Estimated by a model fitted to DFT

ML-predicted HSE06 predicts that a nitrogen–copper defect pair (Nᵢ–Cu_Y) in cubic Y₂O₃ has a complex binding energy ((Cu_Y-Nᵢ)′′′ from Cu_Y′′ + Nᵢ′, positive if bound) of 0.21 eV.
ML-predicted HSE06 gives a manganese–magnesium defect pair (Mnᵢ–Mg_Al) in θ-Al₂O₃ a complex binding energy ((Mg_Al-Mnᵢ)• from Mg_Al′ + Mnᵢ••, positive if bound) of 1.42 eV.
estimated HSE06 gives a copper–titanium defect pair (Cuᵢ–Ti_Ga) in monoclinic Ga₂O₃ a complex binding energy (neutral defects, positive if bound) of 0.16 eV.
estimated HSE06 gives a sodium–arsenic defect pair (Naᵢ–As_In) in InP a complex binding energy ((As_In-Naᵢ)• from As_In× + Naᵢ•, positive if bound) of 0.37 eV.
surrogate HSE06 predicts that a carbon–carbon defect pair (Cᵢ–Cᵢ) in CuAu-I ordered In₀.₅Ga₀.₅As (atomically ordered alloy) has a complex binding energy (E_F at midgap, positive if bound) of 1.85 eV.
estimated HSE06 predicts that a copper–vacancy defect pair (Cuᵢ–V_C) in C [Fd-3m] has a complex binding energy (E_F at midgap, positive if bound) of 6.04 eV.
ML-HSE06 predicts that a fluorine–germanium defect pair (Fᵢ–Ge_C) in zinc-blende SiC has a complex binding energy ((Ge_C-Fᵢ)•• from Ge_C• + Fᵢ•, positive if bound) of 0.44 eV.
ML-HSE06 gives an indium–gallium defect pair (InSc–GaSc) in cubic Sc₂O₃ a complex binding energy (neutral defects, positive if bound) of 0.06 eV.
ML-estimated HSE06 gives Mg on Hf's site next to interstitial Li in HfO2 [Pca21] a complex binding energy ((Mg_Hf-Liᵢ)• from Mg_Hf× + Liᵢ•, positive if bound) of 0.7 eV.
estimated HSE06 predicts that a beryllium–boron defect pair (Beᵢ–B_W) in 2H-WS₂ has a complex binding energy (E_F at the VBM, positive if bound) of 2 eV.
surrogate HSE06 gives a sodium–chlorine defect pair (NaCe–ClO) in ceria (CeO₂) [Fm-3m] a complex binding energy ((Cl_O-Na_Ce)•• from Cl_O• + Na_Ce•, positive if bound) of 1.43 eV.
estimated HSE06 gives Ge on Si's site next to Re on Si's site in Si2N2O [Cmc21] a complex binding energy (neutral defects, positive if bound) of 0.13 eV.
ML-predicted HSE06 gives a copper–indium defect pair (Cuᵢ–In_Zn) in ZnO a complex binding energy ((In_Zn-Cuᵢ)× from In_Zn• + Cuᵢ• + 2 e⁻, positive if bound) of -0.47 eV.
surrogate HSE06 gives a hydrogen–tantalum defect pair (Hᵢ–Ta_In) in bixbyite In₂O₃ [Ia-3] a complex binding energy ((Ta_In-Hᵢ)••• from Ta_In•• + Hᵢ•, positive if bound) of -0.59 eV.
ML-HSE06 predicts that As on Ga's site next to Zr on Ga's site in zinc-blende GaAs [F-43m] has a complex binding energy ((As_Ga-Zr_Ga)• from As_Ga× + Zr_Ga•, positive if bound) of 0.24 eV.
surrogate HSE06 predicts that a vacancy–calcium defect pair (VZr–CaZr) in zircon-type ZrSiO₄ has a complex binding energy ((Ca_Zr-V_Zr)′′′′ from Ca_Zr′′ + V_Zr′′, positive if bound) of -0.65 eV.